cubic ScTiN2 (Fd-3m, no. 227) was studied in ML-r2SCAN meta-GGA, where its predicted band gap equals 0.00 eV.
Within ML-r2SCAN+rVV10, hexagonal ruthenium(10-10) with a cubic yttrium nitride (100) overlayer (remark: this method failed a lab check) is found to have a work of separation of 2.46 J/m².
Within ML-r2SCAN meta-GGA, monoclinic BeHf6N4 (Cm, no. 8) is found to have a plasma energy in r2SCAN of 3.11 eV.
Within ML-HSE06 hybrid DFT, monoclinic Y3PO7 (P21/c, no. 14) is found to have a predicted band gap of 6.31 eV.
ScNiSi on AlN(0001) was studied in ML-r2SCAN with HSE06 band edges (remark: this method failed a lab check), where its electron barrier equals 2.87 eV.
Within ML-r2SCAN+rVV10, monolayer MoSi2N4 on Td-WTe2 is found to have a unrelaxed work of separation of 0.26 J/m².
trigonal HfMn4Ge6 (P-3m1, no. 164) was studied in ML-r2SCAN meta-GGA, where its plasma frequency equals 2.32 eV.
Within ML-r2SCAN meta-GGA, rhombohedral Ba2Cu2RhO6 (R-3m, no. 166) is found to have a shear modulus of 36.4 GPa.
Within an ML model of a learned potential, glassy (Al2O3)0.541(SiO2)0.361(La2O3)0.098 is found to have a density of 3.27 g/cm³.
Within ML-r2SCAN+rVV10, monoclinic KLiBaS2 (C2/m, no. 12) is found to have an energy of formation of -1.79 eV/atom.
Within ML-r2SCAN meta-GGA, the interface between Sb3Co and zirconia (remark: a learned potential made the glass; this method failed a lab check) is found to have an effective work function of 4.67 eV.
Ca8Sn3As4S (I4mm) was studied in ML-r2SCAN+rVV10, where its energy of formation equals -1.27 eV/atom.